Estimates for ideal, clean interfaces

Formula  Functional  Remark  Ideal work of separation [J/m^2]
LaRh2(100)/hexagonal Co(10-10) interface  ML-predicted r2SCAN+rVV10  -  3.21
LaZn5(11-21)/Nb2Se(001) interface  ML-predicted r2SCAN+rVV10  -  1.49
MgIn2S4(100)/Ag2ZnSnS4(001) interface  ML-predicted r2SCAN+rVV10  -  0.52
Pd3Te2(010)/Rh2P(110) interface  ML-predicted r2SCAN+rVV10  -  2.28
Ir(111)/NbSi2(0001) (C40 structure) interface  ML-predicted r2SCAN+rVV10  this method has passed no lab check, and failed one on pairs that react  4.84
Ca2ZnN2(001)/CaMoO4(001) interface  ML-predicted r2SCAN+rVV10  -  0.96
Fm-3m LaTe(100) on P63/mmc Ho(10-11)  ML-predicted r2SCAN+rVV10  -  1.3
Fe4N(100)/Mg(10-10) interface  ML-predicted r2SCAN+rVV10  -  2.55
Cr(110)/TiAl-terminated Ti3AlC(001) (antiperovskite structure) interface  ML-predicted r2SCAN+rVV10  this method has passed no lab check, and failed one on pairs that react  3.33
NiSi(111)/FeRh(100) interface  ML-predicted r2SCAN+rVV10  -  4.28
SrHg(110)/YF3(010) interface  ML-predicted r2SCAN+rVV10  this method failed a lab check: work of separation  0.51
trigonal GeO2(10-11)/Ba4As2O(001) interface  ML-predicted r2SCAN+rVV10  -  1.47
Fm-3m Cu(111) on Pm-3m LiTl(100)  ML-predicted r2SCAN+rVV10  -  1.89
Co2MnAl(110)/SrPd2(111) interface  ML-predicted r2SCAN+rVV10  -  2.32
Ca(100)/NaTmS2(10-14) interface  ML-predicted r2SCAN+rVV10  this method failed a lab check: work of separation  1.38
Pm-3m TbZn(110) on Im-3m Mo(110)  ML-predicted r2SCAN+rVV10  -  3.47